Every entry in this file is a machine-learned estimate of what the listed functional would return, not a calculated or measured result. Some random noise has been added.

Note on substitutional Na on the W site in the first coordination shell of a single Ru adatom in single-layer WSe2: complex binding energy (sum of the two neutral formation energies minus that of the neutral pair) with surrogate DFT-HSE06 is about 2.57 eV.
The surrogate DFT-HSE06 result for the E_bind (positive means attraction) for neutral pair from neutral constituents of the Na_i-Zn_Ga complex in GaSb (gallium(III) antimonide) is 1.49 eV.
When Ru on Si's site next to interstitial Au in HfSiO4 (I41/amd) is treated with surrogate DFT-HSE06, the binding energy (positive if they attract) (between neutral defects) is 1.3 eV.
With surrogate DFT-HSE06, the binding energy of the complex for neutral defects (energy cost of separating the pair) for the complex formed by an As-for-Be substitution and a Sb-for-Be substitution in bromellite (BeO) is 2.04 eV.
